Wherever a method is named below, the value is a machine-learned estimate of what it would give, not a calculation or measurement. Some random noise has been added.

Here the relaxed work of separation (impurity left on the energetically preferred surface) for In(101) on NiSi2(110) (fluorite structure) with an amount of O equivalent to 0.90 ML trapped beneath the film (remark: not checked against measurements) is given by surrogate r2SCAN as 0.4 J/m2.
Density functional theory with surrogate r2SCAN puts the interface segregation energy (lowest-energy interface site minus semiconductor bulk site) for an extra Li atom between lattice sites in the interfacial region of Nb3Ga2/Si(110) (remark: an idealized interface) at about -1.12 eV.
The surrogate HSE06 functional places the neutral-state binding energy for a single Ti atom replacing Ga and the F interstitial side by side in Ga2O3 (C2/m) at about 3.9 eV.
Surrogate HSE06 puts the neutral complex binding energy for a single B atom replacing Ti paired with one Sb atom in place of a host Sr atom at nearest-neighbour distance in SrTiO3 at 2.8 eV.
The surrogate HSE06 value of the neutral binding energy (referenced to the two isolated neutral defects, positive if pairing is favoured) for silicon with one Hf atom in place of a host Si atom sitting right next to substitutional Se on the Si site is about 1.5 eV.
Result for the Pb(111)/Hf-ended HfB2(0001) (aluminium diboride structure) stack with N at a dose of 1.0e15 cm^-2 between the layers (remark: not checked against measurements), surrogate r2SCAN level, relaxed work of separation: 1.04 J/m2.
This section concerns AlAs (F-43m) with the N_i defect sitting right next to one Te atom in place of a host As atom (remark: all defects neutral), whose defect-defect binding energy in surrogate HSE06 is about 1.1 eV.
We report the surrogate HSE06 neutral-pair binding energy (positive when the pair is more stable than its separate neutral parts) for SiGe, ordered as zinc blende (the real alloy is random) with the Re-on-Si substitution sitting right next to Mn on the Si sublattice as 0.96 eV.
In surrogate HSE06, the pairing energy (isolated neutral defects minus neutral pair, positive if bound) associated with bixbyite Y2O3 containing As substituting for Y and Mn at an interstitial site as nearest neighbours is 2.6 eV.
Within surrogate HSE06, the pair dissociation energy (energy needed to split the neutral pair into isolated neutral defects) for the Cl_N substitutional defect in the first coordination shell of substitutional Fe on the B site in cubic BN comes to 1.3 eV.
Entry for C substituting for Ge immediately neighbouring F at a site normally held by Ge in SiGe (F-43m): surrogate HSE06 pair binding strength (energy by which the neutral pair lies below its separate neutral constituents) = 1.10 eV.
